At the ML-DD-RSH-CAM level, the calcium cobalt nitride Ca6CoN5 (space group P6_3/mcm, #193) shows an estimated electronic band gap of 2.48 eV.